Nd2Ti2O7 [P21], at 300 K by ML-r²SCAN → 4ph percentage of the scattering rate of heat-carrying modes 8.4
CaTeSe2 [P21/m], at 300 K by ML-r2SCAN+rVV10 → 4ph percentage of the scattering rate of heat-carrying modes 11.9
CaB2As6 [Fmm2], at 300 K by ML-r²SCAN → 4ph percentage of the scattering rate of heat-carrying modes 10.0
Ba3GeSe4 [Pmn21, orthorhombic], 300 K by ML-r2SCAN+rVV10 → 4ph percentage of the scattering rate of heat-carrying modes 15.7
beryllium palladium selenide (BePdSe2) [P-4m2, tetragonal], 300 K by ML-r2SCAN+rVV10 → 4ph percentage of the scattering rate of heat-carrying modes 9.1
cadmium chloride (CdCl2) [R-3m, rhombohedral], 300 K by ML-r2SCAN+rVV10 → 4ph percentage of the scattering rate of heat-carrying modes 10.3
CdIn3Te2PSe3 [Pmn21, orthorhombic], 300 K by ML-r²SCAN → 4ph percentage of the scattering rate of heat-carrying modes 16.1
SrInTeO [R3m, rhombohedral], 300 K by ML-r2SCAN+rVV10 → 4ph percentage of the scattering rate of heat-carrying modes 8.9
nickel scandium aluminum oxide (NiScAlO4) [Imma, orthorhombic], 300 K by ML-r²SCAN → 4ph percentage of the scattering rate of heat-carrying modes 2.85
SrAl(BO3)F2 [P-62c, hexagonal], 300 K by ML-r²SCAN → 4ph percentage of the scattering rate of heat-carrying modes 20.4
barium zinc magnesium fluoride (Ba3ZnMg4F16) [Cm, monoclinic], 300 K by ML-r²SCAN → 4ph percentage of the scattering rate of heat-carrying modes 17.7
barium beryllium fluoride (BaBeF4) [I41/amd, tetragonal], 300 K by ML-r²SCAN → 4ph percentage of the scattering rate of heat-carrying modes 28.1
silver gallium telluride (AgGaTe2) [P-4m2, tetragonal], 300 K by ML-r2SCAN+rVV10 → 4ph percentage of the scattering rate of heat-carrying modes 28.6
Ca2Cu2TeO6Br2 [P21/c], at 300 K by ML-r²SCAN → 4ph percentage of the scattering rate of heat-carrying modes 13.4
Lu2Te4O11 [C2/c], at 300 K by ML-r²SCAN → 4ph percentage of the scattering rate of heat-carrying modes 8.0
Al4GeSb2S [I-42m, tetragonal], 300 K by ML-r2SCAN+rVV10 → 4ph percentage of the scattering rate of heat-carrying modes 10.1
yttrium magnesium telluride (Y4MgTe7) [Cm, monoclinic], 300 K by ML-r²SCAN → 4ph percentage of the scattering rate of heat-carrying modes 12.1
Mg2PdO4 [Imma], at 300 K by ML-r²SCAN → 4ph percentage of the scattering rate of heat-carrying modes 2.86
MgCu2TeO6 [C2/c], at 300 K by ML-r²SCAN → 4ph percentage of the scattering rate of heat-carrying modes 8.3
Al2Ge2O7 [C2/c], at 300 K by ML-r²SCAN → 4ph percentage of the scattering rate of heat-carrying modes 10.0
NaGeP [P213, cubic], 300 K by ML-r2SCAN+rVV10 → 4ph percentage of the scattering rate of heat-carrying modes 11.4
KLiZrSeS2 [P21/m, monoclinic], 300 K by ML-r²SCAN → 4ph percentage of the scattering rate of heat-carrying modes 12.4
cesium calcium nickel oxide (Cs2Ca2Ni3O8) [Cmcm, orthorhombic], 300 K by ML-r2SCAN+U → 4ph percentage of the scattering rate of heat-carrying modes 9.0
strontium palladium fluoride (Sr2PdF6) [Cmce, orthorhombic], 300 K by ML-r²SCAN → 4ph percentage of the scattering rate of heat-carrying modes 9.7